formula & space group & system & theory & remark & donor level (+/0) above Ev [eV] \\
\hline
Ca(SCN)₂ & #15 & sulfur interstitial & ML-hybrid DFT (HSE06) & further charges may be stable & 0.49 \\
cubic Mg₃P₂ & - & scandium on the magnesium site & ML-hybrid DFT (HSE06) & further charges may be stable & 2.14 \\
Bi(RbSeO₃)(SeO₃) & #9 & chlorine on the oxygen site & ML-DD-RSH-CAM & further charges may be stable & 3.17 \\
BaPd₂S₄ & #11 & bromine on the sulfur site & ML-r2SCAN with HSE06 band edges & further charges may be stable & 0.79 \\
BaYCuTe3 & Cmcm & La on Ba's site & ML-r2SCAN+rVV10 with HSE06 band edges & further charges may be stable & 1.11 \\
CsInSb₂Te₆ & #36 & zirconium on the antimony site & ML-r2SCAN+rVV10 with HSE06 band edges & further charges may be stable & 0.81 \\
Mg2CdTe3 & Cc & Te on Cd's site & ML-hybrid DFT (HSE06) & further charges may be stable & 0.75 \\
Ba₄Sn₃GeS₁₂ & #12 & hydrogen interstitial defect & ML-DD-RSH-CAM & further charges may be stable & 2.28 \\
Zn3Te2Se & Cc & Nd on Zn's site & ML-hybrid DFT (HSE06) & further charges may be stable; 4f levels left out & 2.09 \\
LuVO₄ & #141 & erbium on the lutetium site & ML-DD-RSH-CAM & further charges may be stable; 4f levels left out & 1.03 \\
MnFe₂S₄ & #31 & hydrogen interstitial defect & ML-hybrid DFT (HSE06) & further charges may be stable & 1.31 \\
Ga₂O₃ & #167 & fluorine on the oxygen site & ML-r2SCAN with HSE06 band edges & further charges may be stable & 4.60 \\
C₂₀H₁₄O₂ & #2 & sulfur on the oxygen site & ML-hybrid DFT (HSE06) & further charges may be stable & 0.20 \\
Ti2Ru2BiAs & Pm & Si on As's site & ML-r2SCAN with HSE06 band edges & further charges may be stable & 0.08 \\
InGa3O6 & R-3 & Sb on O's site & ML-r2SCAN with HSE06 band edges & further charges may be stable & 3.13 \\
LiAlTi2O6 & C2/c & Ti vacancy & ML-hybrid DFT (HSE06) & further charges may be stable & 1.77 \\